A fitted model's guesses for known or invented materials.

[ML-r2SCAN with HSE06 band edges] InVO4 [Cmcm], Cl on O's site, in the growth that favours it most (remark: further charges may be stable): formation energy with the Fermi level at midgap = 0.9 eV